Within ML-r2SCAN+rVV10 with HSE06 band edges, a tetragonal MgF2(101)/tetragonal KInTe2(211) stack is found to have a conduction offset (film less substrate) of 2.65 eV. Within ML-r2SCAN, SrSc3CuNi2N3 (Pmc21) is found to have a magnetisation of 0.015 T. Within ML-r2SCAN, Cd3Ge6Mg3O24Y4 (#2) (300 K) is found to have a lattice thermal conductivity in 100 nm grains of 1.90 W/(m K). Within ML-r2SCAN+rVV10, an Y(0001)/NaCl(110) stack (remark: this method failed a lab check) is found to have a contact angle of 113 degrees. RaSr2Zn3Te6 (P21) was studied in ML-r2SCAN + SOC, where its r2SCAN gap with the coupling equals 1.61 eV. Within ML-r2SCAN+rVV10, AlBiI2O2 (#24) (300 K) is found to have a frequency below which heat is carried (90%) of 211 cm-1. Co2H3O7Re (#147) was studied in ML-r2SCAN+U+rVV10, where its predicted least direct gap equals 2.90 eV. Within ML-r2SCAN+rVV10, As16La15Sc5Te4 (#148) is found to have a daylight through a 10 nm film of 44.2 %. Within ML-r2SCAN shifted to the HSE06 gap, I2O8PbRu (#12) is found to have an onset of direct absorption at 10 per μm of 2.99 eV. Within ML-HSE06, a H_i center in Mo4O16P2Ra (#121) (remark: further charges may be stable) is found to have a transition level below conduction band (0/-1) of 0.39 eV. Within ML-r2SCAN shifted to the HSE06 gap, C2H6P2S6 (#14) is found to have a direct absorption at 589 nm of 0.0 per μm. Within ML-HSE06, the (10-14) surface of O6Sr3W (#148) (from the bulk band edges) is found to have an electron affinity of 0.82 eV. Within ML-r2SCAN+U, AgCsCuF6 (#102) is found to have a magnetic moment of 0.001 μB/atom. Within ML-r2SCAN, Ga3Pd4Sr2Y (#115) is found to have a cohesive energy of 4.02 eV/atom. Within ML-r2SCAN, Mn2Ni9In (P4/mmm) is found to have a spin polarisation of current of 57 %. InOPtSc2 (#11) was studied in ML-r2SCAN+rVV10, where its bulk over shear modulus equals 2.83.